Surrogate-model predictions

[ML-HSE06] monoclinic HfO2, complex of a substitutional arsenic impurity at the oxygen site and a substitutional boron impurity at the hafnium site: E_b (isolated defects minus complex) for As_O[+] + B_Hf[−] -> (As_O-B_Hf)[0] = 2.74 eV